Rough figures, taken from calculations and perturbed at random.

Based on approximate PBE0, the acceptor ionization energy (0/-) for a nearest-neighbor Hf$_{Ge}$–v$_{Ge}$ pair in alpha-quartz GeO$_2$ is estimated at about 3.80 eV.
According to approximate HSE06 with spin–orbit coupling, the electron injection barrier shift for Al for Si in plane 5 (site 1, with 2 Ge and 2 Si as neighbours) at a contact of amorphous Ti0.50(Si,Ge)0.50 on Si0.5Ge0.5, sample 2 equals about 0.80 eV.
In the approximate r2SCAN description of Bi in place of Ge or Si at the interface of Ge on Si0.25Ge0.75(001) (1.59×10¹⁴ per cm²) (remark: the alloy is an ordered stand-in), the site energy w.r.t. the main interface site (substituting for Ge, 1st Si$_{0.25}$Ge$_{0.75}$ atomic layer) is about 0.0 eV.
If you need the association energy (Ge$_{Si}$ (q = 0) + v$_{Si}$ (q = +1) ⇌ (Ge$_{Si}$–v$_{Si}$) (q = +1), positive if bound) for a nearest-neighbor Ge$_{Si}$–v$_{Si}$ pair in diamond cubic Si, approximate r2SCAN gives about 0.4 eV.
In this work, the site energy w.r.t. the main interface site (substituting for Si, 1st Si$_{0.75}$Ge$_{0.25}$ atomic layer) for Tl replacing Ge or Si at the interface between Si$_{0.75}$Ge$_{0.25}$ and the Si(001) substrate (1.69×10¹⁴/cm²) (remark: the alloy is an ordered stand-in) at the approximate r2SCAN level is about 0.0 eV.
The table lists the approximate r2SCAN (Ansatz, unrelaxed, k points: 4, spin orbit: False) electron injection barrier shift for the Sb-doped a-Zr$_{0.50}$Si$_{0.50}$/Si contact (sample 2, dopant on Si site 1 in plane 5, with 4 Si neighbors) as about -0.63 eV.
At the approximate r2SCAN level, the energy difference ΔE (P site in the bulk-like region of InP minus main interfacial site) for C incorporated on As or P sites at the In$_{0.5}$Al$_{0.5}$As/InP(001) heterojunction interface (1.43×10¹⁴/cm²) is 0.3 eV.
For Ga substituting for Ge on the film side of the interface between Ge and amorphous Ti$_{0.50}$Ge$_{0.50}$ (sample 1, site 7, coordinated by 7 Ti and 1 Ge), the electron injection barrier shift expected from approximate HSE06 with spin–orbit coupling is -0.06 eV.
For Ge on (001) Si with In substitution for either Ge or Si at the interface (1.69×10¹⁴/cm²), the solute energy difference (germanium interior minus silicon interior) expected from approximate HSE06 is about -0.6 eV.
With approximate HSE06, the E$_c$ − ε(4+/2+) for S on O's site in monoclinic HfO2 (P21/c) is 4.19 eV.
For Mn in place of Al or Ga at the interface of Al0.25Ga0.75N on GaN(0001) (2.85×10¹⁴ per cm²), the band offset shift (Al$_{0.25}$Ga$_{0.75}$N − GaN) expected from approximate r2SCAN is about 0.1 eV.
